Surrogate-model predictions for known or invented materials.

BaGeNaO₆Ta (C2) was studied in ML-r²SCAN, where its hole effective mass equals 2.9 m_e.

Within ML-r²SCAN+U, BaMnPdO4 (Imma) is found to have a hole effective mass of 2.5 m_e.